These calculated values have been blurred a little, so none is exact

silicon (Si), Cu interstitial migration, 1+ charge state
functional: approximate hybrid DFT (HSE06)
migration barrier (in all three dimensions): 0.13 eV

TaN (space group P-6m2), Re migration by the vacancy mechanism, WC-type, on Ta's site, paired with a vacancy of Ta
functional: approximate DFT (r2SCAN)
migration barrier (within the (0 0 1) plane): 3.9 eV

aluminum arsenide (AlAs), La interstitial migration, 3+ charge state
functional: approximate DFT (r2SCAN)
remark: In r2SCAN a form with the displaced host atom further from the guest, or the host further rearranged, lies up to 0.2 eV below the lowest compact form
migration barrier (in all three dimensions): 0.39 eV

garnet YAG, Mg interstitial migration, 2+ charge state
functional: approximate hybrid DFT (HSE06)
migration barrier (in all three dimensions): 1.46 eV

gallium phosphide (GaP), N interstitial migration, 1- charge state
functional: approximate DFT (r2SCAN)
migration barrier (in all three dimensions): 1.93 eV

Ga2O3 (space group C2/m), P migration by the interstitial mechanism, β-phase, charge +5
functional: approximate hybrid DFT (HSE06)
remark: In r2SCAN a form with the displaced host atom further from the guest, or the host further rearranged, lies up to 0.2 eV below the lowest compact form
migration barrier (along [0 1 0]): 2.43 eV

bixbyite scandium oxide, Fe interstitial migration, 3+ charge state, unpaired electrons: 5
functional: approximate hybrid DFT (HSE06)
migration barrier (in all three dimensions): 1.25 eV

hexagonal lanthanum oxide, vacancy-assisted diffusion of substitutional S on O sites, neutral charge state
functional: approximate hybrid DFT (HSE06)
remark: At the highest saddle the closed shell isn't the lowest electronic state; In r2SCAN a state with 2 unpaired electrons is lower at the lowest form or the saddle, and no path was calculated in it
migration barrier (within the (0 0 1) plane): 3.43 eV

monoclinic zirconia, vacancy-assisted diffusion of substitutional Ge on Zr sites, 4- charge state
functional: approximate DFT (r2SCAN)
migration barrier (along [0 0 1]): 2.48 eV

rhombohedral lithium tantalate, Br interstitial migration, 1- charge state
functional: approximate hybrid DFT (HSE06)
remark: In r2SCAN another form that isn't compact lies up to 0.5 eV below the one that the barrier counts from; The lowest form's or the saddle's largest moves, in the smaller cell and then in HSE06, add up to over 0.8 Å, so HSE06's value is less sure
migration barrier (in all three dimensions): 1.16 eV

rock-salt zirconium nitride, vacancy-assisted diffusion of substitutional F on N sites
functional: approximate DFT (r2SCAN)
migration barrier (in all three dimensions): 2.63 eV

ordered zinc-blende In0.5Ga0.5As, Br interstitial migration, 1+ charge state
functional: approximate DFT (r2SCAN)
migration barrier (within the (0 0 1) plane): 1.7 eV

TiO2 (space group I41/amd), Si migration by the vacancy mechanism, anatase, on Ti's site, paired with a vacancy of Ti, charge -4
functional: approximate DFT (r2SCAN)
migration barrier (along [1 0 0]): 2.5 eV

WSe2 (space group P63/mmc), O migration by the vacancy mechanism, bulk 2H, on Se's site, paired with a vacancy of Se, charge 0
functional: approximate DFT (r2SCAN)
migration barrier (within the (0 0 1) plane): 4.01 eV

HfSiO4 (space group I41/amd), Sb migration by the interstitial mechanism, zircon-type, charge -1
functional: approximate DFT (r2SCAN)
migration barrier (along [0 0 1]): 0.83 eV

Ta (space group Im-3m), Zr migration by the vacancy mechanism, bcc, on Ta's site, paired with a vacancy of Ta
functional: approximate DFT (r2SCAN)
migration barrier (in all three dimensions): 1.08 eV

GeO2 (space group P42/mnm), Ag migration by the interstitial mechanism, rutile, charge +2, unpaired electrons: 1
functional: approximate DFT (r2SCAN)
migration barrier (along [0 0 1]): 0.16 eV

diamond-cubic carbon, He interstitial migration, neutral charge state
functional: approximate hybrid DFT (HSE06)
migration barrier (in all three dimensions): 2.31 eV

β-silicon nitride, Br interstitial migration, 1- charge state
functional: approximate hybrid DFT (HSE06)
migration barrier (along [0 0 1]): 0.46 eV

gallium antimonide (GaSb), vacancy-assisted diffusion of substitutional Ge on Ga sites, 2- charge state
functional: approximate DFT (r2SCAN)
migration barrier (in all three dimensions): 1.57 eV

bixbyite yttrium oxide, Zr interstitial migration, 4+ charge state
functional: approximate hybrid DFT (HSE06)
remark: r2SCAN's barrier changed by -0.51 eV from the smaller supercell to the larger, so it may not be converged in the cell's size; In r2SCAN a form with the displaced host atom further from the guest, or the host further rearranged, lies up to 0.5 eV below the lowest compact form
migration barrier (in all three dimensions): 1.34 eV

LaAlO3 (space group R-3c), Ta migration by the interstitial mechanism, rhombohedral, charge +5
functional: approximate hybrid DFT (HSE06)
remark: In r2SCAN a form with the displaced host atom further from the guest, or the host further rearranged, lies up to 0.7 eV below the lowest compact form
migration barrier (in all three dimensions): 4.26 eV

C54 titanium disilicide, vacancy-assisted diffusion of substitutional Zn on Ti sites
functional: approximate DFT (r2SCAN)
migration barrier (along [1 0 -1]): 3.84 eV

gallium nitride (GaN), vacancy-assisted diffusion of substitutional Fe on Ga sites, 3- charge state, unpaired electrons: 5
functional: approximate hybrid DFT (HSE06)
migration barrier (within the (0 0 1) plane): 2.06 eV

hexagonal boron nitride, vanadium interstitial migration, 2+ charge state, unpaired electrons: 3
functional: approximate DFT (r2SCAN)
migration barrier (within the (0 0 1) plane): 1.59 eV

YF3 (space group Pnma), S migration by the interstitial mechanism, orthorhombic, charge +2
functional: approximate hybrid DFT (HSE06)
migration barrier (along [0 1 0]): 0.77 eV

polar orthorhombic hafnium oxide, P interstitial migration, 1- charge state
functional: approximate DFT (r2SCAN)
migration barrier (along [1 0 0]): 0.77 eV

InGaZnO4 (space group P2/m), Br migration by the interstitial mechanism, ordered crystalline, charge +1
functional: approximate DFT (r2SCAN)
migration barrier (along [0 1 0]): 1.73 eV

germanium (Ge), vanadium interstitial migration, 1+ charge state, unpaired electrons: 4
functional: approximate DFT (r2SCAN)
migration barrier (in all three dimensions): 1.2 eV

tungsten (W), vacancy-assisted diffusion of substitutional Pd on W sites
functional: approximate DFT (r2SCAN)
migration barrier (in all three dimensions): 1.99 eV

corundum alumina, C interstitial migration, 4+ charge state
functional: approximate DFT (r2SCAN)
remark: r2SCAN's barrier changed by +0.65 eV from the smaller supercell to the larger, so it may not be converged in the cell's size
migration barrier (in all three dimensions): 4.46 eV

cadmium telluride (CdTe), Ni interstitial migration, neutral charge state
functional: approximate DFT (r2SCAN)
remark: The lowest form's or the saddle's largest moves, in the smaller cell and then in HSE06, add up to over 0.8 Å, so HSE06's value is less sure
migration barrier (in all three dimensions): 0.56 eV